{"formula": "Sr₃SnPoS₃", "sg": "R3m, no. 160", "case": "(112̄0) face", "xc": "ML-r2SCAN meta-GGA", "surface formation energy [J/m2]": 0.51}